Mg7Cu23Au4 (Cmmm), (010) surface / ML-DFT (r2SCAN) / vacuum work function: 4.31 eV
non-crystalline SiMgON (29.3 at.% Si, 10.8 at.% Mg, 40.7 at.% O and 19.2 at.% N) / ML-hybrid DFT (HSE06) (remark: a learned potential made the glass) / predicted band gap including tail states: 4.40 eV
YNiSb(110) grown on AgGaS2(101) / ML-r2SCAN+rVV10 with HSE06 band edges / hole barrier from the film into the substrate: 1.35 eV
CsLuBe6S8 (R-3m), temperature: 300 / ML-DFT (r2SCAN) / isotopically pure average lattice thermal conductivity at 300 K (r2SCAN, BTE): 10.2 W m-1 K-1
SrTl(110) deposited on TaRu(101) / ML-r2SCAN+rVV10 (remark: this method failed a lab check) / work of separation W_sep: 2.25 J/m²
P4/nmm BaHCl(001) on P-4m2 CdZnTe2(001) [zincblende (100)] / ML-r2SCAN+rVV10 with HSE06 band edges / hole barrier from the film into the substrate: -1.64 eV
CoNi3Sb4 (P-3m1) / ML-DFT (r2SCAN) / plasma frequency: 4.83 eV
ZnSnP2 (I-42d) / ML-HSE06, on the structure from r2SCAN / HSE06 electronic dielectric constant: 9.8
Tl in Ru at 650 K / ML-DFT (r2SCAN) / Gibbs energy of GB segregation: -0.96 eV
Mg2WH8 (P-3m1), Vac_W center, at the chemical potential limit most favorable to the defect / ML-r2SCAN with HSE06 band edges (remark: further charges may be stable) / formation energy (E_F = E_g/2): 3.22 eV
interface between Y(0001) and ZnGa2O4(001) (spinel structure) / ML-r2SCAN+rVV10 with HSE06 band edges / Schottky barrier to the conduction band: 0.15 eV
amorphous Ca2Er2O5 on GaN / ML-r2SCAN with hybrid band edges (remark: a learned potential made the glass; this method failed a lab check; 4f levels left out) / electron barrier from the semiconductor into the insulator: 1.24 eV
(10-11)-oriented CaTa2O6 surface (P-3) / ML-DFT (r2SCAN) / ionisation energy: 7.59 eV
CsAsSe2 (Pbca), P_Se center / ML-r2SCAN+rVV10 with HSE06 band edges (remark: further charges may be stable) / (0/-1) level relative to the valence band maximum: 0.87 eV
InCo5 (Cmcm), Co–In exchange defect, charge: 0 / ML-r2SCAN+rVV10 / site-exchange energy for two neighboring atoms: 0.21 eV
Li4Sn2Ge2Te7 (P222_1) / ML-DD-RSH-CAM with spin-orbit coupling / predicted energy gap: 1.09 eV